Cr₆FeAl (space group Amm2, No. 38) by ML-r²SCAN -> negative ratio of transverse to axial strain 0.147
Rh2Zr3Cu2 (space group C2/m) by ML-r²SCAN -> negative ratio of transverse to axial strain 0.363
Ga₂PtIrMo₂Mn₂ (space group P4̄m2, No. 115) by ML-r²SCAN -> negative ratio of transverse to axial strain 0.314
Ta₄SiTe₄ (space group P4/m, No. 83) by ML-r2SCAN+rVV10 -> negative ratio of transverse to axial strain 0.253
Hg₄H₁₀Cl₃N₂O₂U (space group P1̄, No. 2) by ML-r2SCAN+rVV10 -> negative ratio of transverse to axial strain 0.342
Mg10Ge5AsP12 (space group Pmc21) by ML-r²SCAN -> negative ratio of transverse to axial strain 0.314
Nb₂TeN (space group Cmcm, No. 63) by ML-r²SCAN -> negative ratio of transverse to axial strain 0.289
Nb₄Cu₈Ca₃ (space group P6₃mc, No. 186) by ML-r²SCAN -> negative ratio of transverse to axial strain 0.314
Bi₂Pt₃Se₂ (space group I2₁3, No. 199) by ML-r²SCAN -> negative ratio of transverse to axial strain 0.421
BaV₂O₁₀P₂ (space group P2₁/c, No. 14) by ML-r2SCAN+U -> negative ratio of transverse to axial strain 0.271
GaIn₅Se₉ (space group I4̄, No. 82) by ML-r2SCAN+rVV10 -> negative ratio of transverse to axial strain 0.269
Tl₄PtCs (space group Pmma, No. 51) by ML-r²SCAN -> negative ratio of transverse to axial strain 0.315
Sb₂Ti₂O₇ (space group Pnma, No. 62) by ML-r²SCAN -> negative ratio of transverse to axial strain 0.226
InK₃S₃ (space group P2₁/c, No. 14) by ML-r2SCAN+rVV10 -> negative ratio of transverse to axial strain 0.322
Hf6Os7Al16 (space group Fm-3m) by ML-r²SCAN -> negative ratio of transverse to axial strain 0.303
HgSr₂F₈ (space group C2/m, No. 12) by ML-r2SCAN+U -> negative ratio of transverse to axial strain 0.343